A fitted model's guesses for possibly hypothetical materials (not simulated directly):

Calculations on Au(001) on WO3(001) (monoclinic tungsten trioxide structure) with ML-r2SCAN+rVV10 with HSE06 band edges yield a barrier height ΦBn of 0.38 eV.
Calculations on Tl(0001) on Mg-ended KMgF₃(001) (cubic perovskite structure) with ML-r2SCAN+rVV10 with HSE06 band edges yield a barrier height ΦBn of 4.08 eV.
With ML-r2SCAN+rVV10 with HSE06 band edges, we obtain for Be(0001) on Ga₂O₃(01−12) (corundum structure) a barrier height ΦBn of 0.61 eV.
Calculations on Pt₃Sn(111) on Ta₃N₅(110) (pseudobrookite structure) with ML-r2SCAN+rVV10 with HSE06 band edges yield a barrier height ΦBn of 0.72 eV.